Task: estimate the ML-r2SCAN result for K3AgF4 (space group R-3c).
Answer: estimated band-gap energy 3.07 eV

Q: What does ML-r2SCAN give for an amorphous SiO2/HfO2 stack with an oxide layer whose cations are 75% praseodymium and 25% lutetium (remark: a learned potential made the glass; this method failed a lab check; the HfO2 is largely crystalline)?
A: The Vth change is -0.523 V.

Q: What does ML-r2SCAN give for CaZn3(132) surface (space group Cmcm)?
A: The work function is 3.47 eV.

Q: What does ML-r2SCAN+rVV10 with HSE06 band edges give for monolayer BiOI on Ti(10-11) (remark: this method failed a lab check)?
A: The n-type Schottky barrier is -0.67 eV.

Task: estimate the ML-r2SCAN+rVV10 result for a-Si-B-P-O (cation ratio Si:B:P = 57:33:10) (remark: a learned potential made the glass).
Answer: mass density (ρ) 2.13 g/cm3

Q: What does ML-r2SCAN+rVV10 give for a-La-Pb-Te-O (cation ratio La:Pb:Te = 45:28:27) (remark: a learned potential made the glass)?
A: The mass density (ρ) is 6.46 g/cm3.

Q: What does ML-r2SCAN+rVV10 with HSE06 band edges give for hexagonal LiPd(0001) on monoclinic TiS3(001) (remark: this method failed a lab check)?
A: The n-type Schottky barrier is 0.19 eV.

Task: estimate the ML-r2SCAN on a learned potential's paths result for Na migration by the vacancy mechanism in Cs2Na(NH2)3 (space group P42/m) (charge: 2, path: the easiest).
Answer: activation energy for migration 0.66 eV

Task: estimate the ML-r2SCAN+rVV10 result for amorphous Al29W27Co23Te21 oxide (remark: a learned potential made the glass).
Answer: mass density (ρ) 5.11 g/cm3

Task: estimate the ML-r2SCAN result for Y2ZnGe (space group P21/m).
Answer: plasma frequency 2.74 eV

Q: What does ML-r2SCAN give for Ti20Be7FeMo4 (space group P42/mmc)?
A: The modulus of elasticity in shear is 57 GPa.

Task: estimate the ML-r2SCAN result for a-Si-Y-Ta-Ti-O (cation ratio Si:Y:Ta:Ti = 55:24:15:6) (remark: a learned potential made the glass).
Answer: estimated band gap (tail states included) 3.63 eV

Q: What does ML-r2SCAN+rVV10 with HSE06 band edges give for hexagonal BN(0001) on top of t-ZrO2(001)?
A: The valence-band edge of BN above that of ZrO2 is 2.38 eV.

Q: What does ML-r2SCAN+rVV10 with HSE06 band edges give for hexagonal ZnS(0001)A [4H polytype] on top of tetragonal Ag2BaGeS4(100)?
A: The valence-band edge of ZnS above that of Ag2BaGeS4 is -1.44 eV.

Q: What does ML-r2SCAN+rVV10 with HSE06 band edges give for Pm-3m CoGa(110) on Ibam Ba2ZnAs2(010) (remark: this method failed a lab check)?
A: The n-type Schottky barrier is 0.38 eV.

Task: estimate the ML-r2SCAN+rVV10 with HSE06 band edges result for C49 HfGe2(010) on lorándite TlAsS2(001) (remark: this method failed a lab check).
Answer: n-type Schottky barrier 0.78 eV

Task: estimate the ML-r2SCAN+rVV10 result for TlYSe2(10-14) surface (space group R-3m) (from the bulk band edges).
Answer: ionization potential 4.18 eV

Task: estimate the ML-r2SCAN+rVV10 result for a neutral Sc vacancy in ScGa7P8 (space group F-43m) (Sc-rich).
Answer: E_form 5.56 eV

Q: What does an ML model of a learned potential give for a-Ge5SiS4?
A: The mass density (ρ) is 3.41 g/cm3.

Task: estimate the ML-r2SCAN result for O in Ni at 900 K.
Answer: intergranular segregation free energy -1.26 eV

Q: What does ML-r2SCAN with HSE06 band edges give for F on S's site in Cu6Zn3Sn3Se4S8 (space group Cm) (in the growth that favours it most) (remark: further charges may be stable)?
A: The energy of defect formation with the Fermi level at the gap centre is 1.18 eV.

Q: What does ML-HSE06 + spin-orbit coupling give for the In0.1875Al0.8125As0.1875P0.8125/In0.8125Al0.1875P0.6875Sb0.3125 heterojunction, strained to InP (110) (remark: this method failed a lab check)?
A: The conduction-band edge of In0.8125Al0.1875P0.6875Sb0.3125 above that of In0.1875Al0.8125As0.1875P0.8125 is 0.06 eV.

Task: estimate the ML model of a learned potential result for amorphous gallium-germanium-tellurium (8 at.% Ga, 19 at.% Ge and 73 at.% Te).
Answer: mass density (ρ) 5.33 g/cm3

Q: What does ML-r2SCAN give for Cs4Sn2Br3Cl9 (space group Cmm2) (temperature: 300)?
A: The average LTC at room temperature excluding isotope scattering, from r2SCAN Boltzmann transport calculations is 0.33 W/m·K.